Machine-learning estimates, not calculations

Q: What does estimated HSE06 hybrid DFT give for an Al_La-Co_i pair in rhombohedral lanthanum aluminium oxide (remark: shallow levels aren't counted)?
A: The (-1/-2) thermodynamic transition level above the valence band edge is 5.11 eV.